Estimated by a model fitted to DFT

ML-estimated r2SCAN+rVV10 gives Pca21 PtGeSe(100) on F-43m InP(100) an ideal work of separation (W_sep) of 1.78 J/m².